Surrogate-model predictions

{"compound": "sapphire (Al2O3)", "system": "Fe_Al-Lu_Al pair", "method": "ML-HSE06", "remark": "shallow levels aren't counted", "0/-1 transition level relative to the CBM (downward) [eV]": 3.92}
{"compound": "SiO2", "system": "interstitially diffusing Zn in charge state +1, α-quartz", "method": "ML-HSE06", "rate-limiting migration barrier [eV]": 0.09}
{"compound": "wurtzite ZnO", "system": "first-neighbour pair formed by an extra Zn atom between lattice sites and interstitial Fe", "method": "ML-predicted HSE06", "binding energy with the Fermi level at mid-gap [eV]": -0.74}
{"compound": "wurtzite GaN", "system": "W-on-Ga substitution immediately neighbouring As on the N sublattice", "method": "ML-HSE06", "pair binding energy at total charge 0 [eV]": 0.62}